Task: estimate the ML-r2SCAN and HSE06 result for Y₃MgCrS₇ in P6₃.
Answer: static k value 16.0